ML-r2SCAN on a learned potential's paths predicts that N migration by the vacancy mechanism in Hf2N in R-3m (path: the easiest) has an Em of 2.7 eV.

ML-r2SCAN+rVV10 predicts that amorphous Ti18Te64S18 (remark: a learned potential made the glass) has a mass density of 5.0 g/cm3.

ML-r²SCAN gives the (010) face of LaBa₂SbO₆ in P2₁/c (from the bulk band edges) an E_vac − E_VBM of 5.8 eV.

ML-r2SCAN+rVV10 gives Ac2Os6B in Fm-3m a bulk elastic modulus of 203 GPa.

ML-HSE06 gives Pb₃FeLa₃ in C2/m a predicted VBM–CBM gap of 0.0 eV.

ML-r²SCAN gives glassy titanium lanthanum tellurium oxide (Ti₀.₅₅La₀.₃₆Te₀.₀₉O₁.₈₂) (remark: a learned potential made the glass) a form. energy of -3.0 eV per atom.

ML-r2SCAN+rVV10 with HSE06 band edges predicts that a film of Pb(111) on rock salt-type LiF(001) has a Schottky barrier Φn of 6.0 eV.

ML-r2SCAN with HSE06 band edges predicts that a Ti-for-Ta substitution (Ti_Ta) in Ta₉Sb₂As₉O₅₀ in P2₁/m (in the growth regime where the defect forms most readily) (remark: further charges may be stable) has a midgap formation energy of 0.7 eV.

ML-r2SCAN+rVV10 gives the Li(110)/YbPd(110) interface, lattice match 2 (remark: this method failed a lab check) an ideal work of separation (W_sep) of 1.5 J/m^2.

ML-r2SCAN+rVV10 with HSE06 band edges gives Mo(110) on BN(0001) (layered boron nitride structure) a Schottky barrier Φn of 2.7 eV.

ML-r²SCAN gives Ca2PN3 in Cmce (at 300 K) a lattice contribution to thermal conductivity in the isotopically pure limit of 8 W m-1 K-1.

ML-r²SCAN gives Be₂PtNi in P4/mmm a predicted VBM–CBM gap of 0.0 eV.

ML-r²SCAN gives PbCrO₅Te in Pna2₁ an effective mass of electrons of 6 m_e.

ML-r2SCAN+rVV10 predicts that the Ar(111)/ScCl₃(0001) interface (remark: this method failed a lab check) has an ideal work of separation (W_sep) of 0.1 J/m^2.

ML-r2SCAN+rVV10 predicts that P6222 CrSi2(10-10) on Pnma YScO3(100) (remark: this method failed a lab check) has an ideal work of separation (W_sep) of 2.1 J/m^2.

ML-r2SCAN with hybrid band edges gives amorphous La0.8Y0.2O1.5 on GaN (remark: a learned potential made the glass; this method failed a lab check) an electron injection barrier of 1.7 eV.

ML-r2SCAN+rVV10 with HSE06 band edges gives the Na₂O(111)/InGaP₂(100) [zincblende (110)] heterojunction a valence band offset ΔEv (positive if lower in InGaP₂) of -0.3 eV.

ML-r2SCAN+rVV10 gives bilayer NbFeTe₂ (remark: this method failed a lab check) a work of adhesion (Wad) of 0.36 J/m^2.

ML-r2SCAN with HSE06's shift gives amorphous Ta69Hf24Ti7 oxide (remark: a learned potential made the glass; this method failed a lab check) a predicted Tauc gap energy ET of 4.6 eV.

ML-r²SCAN predicts that thallium cadmium trifluoride fluoroperovskite in Pm-3m has a shear modulus of 23 GPa.

an ML model of a dielectric-dependent hybrid + SOC gives the β-(AlₓGa₁₋ₓ)₂O₃ (x = 0.625)–β-Al₀.₅In₀.₂₅Ga₁.₂₅O₃ heterointerface, coherently strained to (010)-oriented β-Ga₂O₃ (remark: this method failed a lab check) a valence band offset ΔEv (positive if lower in β-Al₀.₅In₀.₂₅Ga₁.₂₅O₃) of -0.2 eV.

ML-r²SCAN predicts that the (11-20) face of beryllium monoxide (BeO) in P6₃mc has an E_vac − E_VBM of 7.6 eV.

ML-r2SCAN+rVV10 with HSE06 band edges predicts that P-3m1 TiSe2(0001) on F-43m BAs(110) (remark: this method failed a lab check) has a Schottky barrier Φn of 1.4 eV.

ML-r²SCAN predicts that Cu₇Ba₂F₁₈ in P-1 has an optical dielectric constant of 2.8.